Estimated by a model fitted to DFT

Task: estimate the ML-predicted HSE06 result for Cr at an interstitial site paired with an Ag substitutional on Si (Cr_i–Ag_Si) in 4H-carborundum (remark: shallow levels aren't counted).
Answer: (-1/-2) CTL above the VBM 2.6 eV

Task: estimate the estimated HSE06 result for a W substitutional on Ga paired with a B substitutional on Ga (W_Ga–B_Ga) in hexagonal gallium(III) nitride (remark: shallow levels aren't counted).
Answer: (+2/+1) CTL above the VBM 1.92 eV

Task: estimate the ML-HSE06 result for a Si substitutional on Al paired with a Re substitutional on Al (Si_Al–Re_Al) in α-aluminium oxide (remark: shallow levels aren't counted).
Answer: (-1/-2) CTL above the VBM 7.19 eV

Task: estimate the ML-predicted HSE06 result for a Mn substitutional on Ga paired with a Fe substitutional on Ga (Mn_Ga–Fe_Ga) in beta-gallia (remark: shallow levels aren't counted).
Answer: (+2/+1) CTL above the VBM 0.47 eV

Q: What does estimated HSE06 give for Cl on O's site next to Re on Zr's site in monoclinic ZrO2 (P21/c) (remark: shallow levels aren't counted)?
A: The (-2/-3) CTL above the VBM is 5.18 eV.

Q: What does surrogate HSE06 give for Cu at an interstitial site paired with a C substitutional on O (Cu_i–C_O) in monoclinic ordered Hf0.5Zr0.5O2 (Pc) (atomically ordered alloy) (remark: shallow levels aren't counted)?
A: The (+3/+1) CTL above the VBM is 2.77 eV.

Task: estimate the ML-predicted HSE06 result for Ni on Ge's site next to interstitial Mn in rutile GeO2 (P42/mnm) (remark: shallow levels aren't counted).
Answer: (+2/+1) CTL above the VBM 1 eV

Q: What does estimated HSE06 give for Sn on Mg's site next to Ti on Mg's site in MgO (Fm-3m) (remark: shallow levels aren't counted)?
A: The (+3/+2) CTL above the VBM is 3.91 eV.

Task: estimate the ML-HSE06 result for a Ti substitutional on B paired with antisite N on the B sublattice (Ti_B–N_B) in h-boron nitride (remark: shallow levels aren't counted).
Answer: (+1/0) CTL above the VBM 2.71 eV

Q: What does surrogate HSE06 give for a Te substitutional on S paired with an Al substitutional on Mo (Te_S–Al_Mo) in molybdenite (molybdenum(IV) sulfide) (P63/mmc) (remark: shallow levels aren't counted)?
A: The (-1/-2) CTL above the VBM is 0.61 eV.

Q: What does ML-predicted HSE06 give for Te on O's site next to a vacancy of O in HfO2 (Pca21) (remark: shallow levels aren't counted)?
A: The (+4/+2) CTL above the VBM is 1.54 eV.

Task: estimate the ML-predicted HSE06 result for substitutional Se paired with substitutional Sb (Se_Si–Sb_Si) in elemental silicon-I (remark: shallow levels aren't counted).
Answer: (+2/+1) CTL above the VBM 0.02 eV

Task: estimate the ML-estimated HSE06 result for O at an interstitial site paired with an In substitutional on Si (O_i–In_Si) in beta-trisilicon tetranitride (remark: shallow levels aren't counted).
Answer: (+1/0) CTL above the VBM 0.15 eV

Task: estimate the surrogate HSE06 result for Mn at an interstitial site paired with substitutional As (Mn_i–As_Ge) in diamond-cubic germanium (Fd-3m) (remark: shallow levels aren't counted).
Answer: (+1/0) CTL above the VBM 0.59 eV